Estimated by a model fitted to DFT

ML-estimated HSE06 gives Ga on Zr's site next to interstitial O in baddeleyite (ZrO2) a binding energy (positive if they attract) (Ga_Zr(-1) + O_i(0) → Ga_Zr–O_i(-1)) of 0.44 eV.

ML-predicted HSE06 gives Cl on the As site next to interstitial Cu in zinc-blende GaAs a binding energy (positive if they attract) (between neutral defects) of 0.71 eV.

ML-estimated HSE06 predicts that a nearest-neighbor pair of a sodium interstitial and substitutional gallium on the phosphorus sublattice in zinc-blende InP has a binding energy (positive if they attract) (Ga_P(0) + Na_i(+1) → Ga_P–Na_i(+1)) of 0.28 eV.

surrogate HSE06 predicts that sodium on the gallium site paired with an extra, interstitial hydrogen atom in zinc-blende GaSb in F-43m has a neutral binding energy of 1.56 eV.

ML-HSE06 predicts that Mg substituting for Si with Hf on the C sublattice as its nearest neighbour in 4H-SiC in P63mc has a complex binding energy for total charge 0 of 2.54 eV.

ML-predicted HSE gives Si on N's site next to interstitial vanadium (V, which isn't a vacancy) in BN in F-43m a binding energy (Si_N^0 + vanadium_i^2+ → (Si_N–vanadium_i)^2+, > 0 is attractive) of 2.95 eV.

surrogate HSE06 gives the Pt-on-Ge substitution and substitutional Pt on the Ge site side by side in zinc-blende SiGe in F-43m (an ordered alloy) a binding energy (positive if they attract) (Fermi level at mid-gap) of 0.47 eV.

ML-predicted HSE06 predicts that F on O's site next to interstitial Na in rock-salt MgO has a binding energy in the neutral charge state of 0.36 eV.

surrogate HSE06 predicts that substitutional As on the C sublattice paired with a Na interstitial in diamond (C) has an equilibrium binding energy at the valence band's top of -1.29 eV.

estimated HSE06 predicts that the B_Ga-Sr_Ga complex in wurtzite GaN has a binding energy (positive if they attract) (B_Ga(0) + Sr_Ga(+1) → B_Ga–Sr_Ga(+1)) of 1.07 eV.

ML-predicted HSE06 predicts that interstitial Cr next to interstitial Mo in 2H-MoS2 in P63/mmc has a binding energy (positive if they attract) (between neutral defects) of 1.12 eV.

ML-HSE06 gives substitutional C on the Si site adjacent to an interstitial Mn atom in diamond cubic Si an energy lowering upon pairing, C_Si(0) + Mn_i(+1) → C_Si–Mn_i(+1) of 0.07 eV.

ML-predicted HSE06 gives an extra, interstitial nitrogen atom beside calcium replacing a silicon atom in α-quartz SiO2 a binding energy of the pair in charge state -1 of 3.08 eV.

ML-estimated HSE06 gives substitutional Na on the Ge site with Si at a site normally held by O as its nearest neighbour in rutile GeO2 a binding energy associated with Na_Ge(-2) + Si_O(+2) → Na_Ge–Si_O(0) of 4.66 eV.

ML-estimated HSE06 predicts that Mg occupying one Ca site immediately neighbouring one Sc atom in place of a host Ca atom in fluorite CaF2 has a complex binding energy for total charge +1 of 0.17 eV.

ML-estimated HSE06 gives Nb at a site normally held by Hf and Zr occupying one Hf site on neighbouring sites in monoclinic HfO2 a binding energy with pair and constituents neutral of 0 eV.